# Values estimated by a neural network for materials that may not exist (not first-principles results)

Calculations on amorphous SiO2/HfO2 with a dipole layer of Po oxide with ML-r2SCAN meta-GGA (remark: a learned potential made the glass; this method failed a lab check; the HfO2 is largely crystalline) yield a ΔV_T of -0.84 V.
Calculations on a-SiO2/a-HfO2 (oxide layer: 75% Li + 25% C) with ML-r2SCAN meta-GGA (remark: a learned potential made the glass; this method failed a lab check; the HfO2 is largely crystalline) yield a ΔV_T of -0.91 V.
Calculations on a-SiO2/a-HfO2 (oxide layer: 50% Be + 50% Th) with ML-r2SCAN meta-GGA (remark: a learned potential made the glass; this method failed a lab check; the HfO2 is largely crystalline) yield a ΔV_T of -0.21 V.
With ML-r2SCAN meta-GGA, we obtain for a-SiO2/a-HfO2 (oxide layer: 75% Ba + 25% Po) (remark: a learned potential made the glass; this method failed a lab check; the HfO2 is largely crystalline) a ΔV_T of -1.34 V.
Calculations on a-SiO2/a-HfO2 (oxide layer: 75% Te + 25% Rb) with ML-r2SCAN meta-GGA (remark: a learned potential made the glass; this method failed a lab check; the HfO2 is largely crystalline) yield a ΔV_T of -1.24 V.
With ML-r2SCAN meta-GGA, we obtain for a-SiO2/a-HfO2 (oxide layer: 75% Sr + 25% Eu) (remark: a learned potential made the glass; this method failed a lab check; the HfO2 is largely crystalline) a ΔV_T of -1.01 V.
With ML-r2SCAN meta-GGA, we obtain for a-SiO2/a-HfO2 (oxide layer: 75% Ti + 25% Ca) (remark: a learned potential made the glass; this method failed a lab check; the HfO2 is largely crystalline) a ΔV_T of -0.27 V.
Calculations on a-SiO2/a-HfO2 (oxide layer: 75% Bi + 25% Na) with ML-r2SCAN meta-GGA (remark: a learned potential made the glass; this method failed a lab check; the HfO2 is largely crystalline) yield a ΔV_T of -1.03 V.